Neural-network predictions for known or invented materials (not first-principles results).

Calculations on ZnInGaTe2S2 (P1) with ML-r2SCAN+rVV10 yield a heat of formation of -0.63 eV atom⁻¹.
With ML-r2SCAN+rVV10, we obtain for AgZn₂GaSe₄ (P2) a total (electronic + ionic) dielectric constant of 9.9.
Calculations on BaY₃Se₄ (P6₃/mmc) with ML-r2SCAN+rVV10 yield a predicted band gap of 0.00 eV.
With ML-r2SCAN+rVV10 with HSE06 band edges, we obtain for the IrO₂(110)/single-layer SnO contact (remark: this method failed a lab check) an electron barrier height of 2.24 eV.
With ML-r2SCAN+rVV10 with HSE06 band edges, we obtain for the Re(101̄0)/single-layer BiOCl contact (remark: this method failed a lab check) an electron barrier height of -0.33 eV.
With ML-r²SCAN, we obtain for WMo₂Te₆ (P6̄m2) a total (electronic + ionic) dielectric constant of 15.0.
Calculations on Cs₄Br₃Cl (Cmmm) with ML-HSE yield a predicted band gap of 5.61 eV.
With ML-HSE06 + spin-orbit coupling, we obtain for the GaAs₁₋ₓSbₓ (x = 0.8125)/InAs₁₋ₓPₓ (x = 0.9375) interface, strained to InAs (001) (remark: this method failed a lab check) a conduction band step from GaAs₀.₁₈₇₅Sb₀.₈₁₂₅ to InAs₀.₀₆₂₅P₀.₉₃₇₅ of -0.23 eV.
With ML-r2SCAN+rVV10, we obtain for a (0001)-oriented surface of Sr₂InSb₂F (P6̄m2) an ionization energy of 2.86 eV.
Calculations on Al₂Co₃Rh₂Au (Immm) with ML-r²SCAN yield an elastic shear modulus of 80 GPa.
With ML-r²SCAN, we obtain for a dilute As solute in Ag (P63/mmc) an enthalpy of solution from the pure element of 0.32 eV.
With ML-r²SCAN, we obtain for Fe₃N₂ (R3̄c) a Drude plasma energy ħΩ_p of 1.86 eV.